# Predictions of a model fitted to DFT for real and hypothetical materials

ML-r2SCAN run on PdZr2Pt2 (space group I4/mmm, No. 139) finished: R at λ = 550 nm = 39.1 %